ScGe on ZnO(10-10)
functional: ML-r2SCAN meta-GGA
interface energy: -3.5 J/m²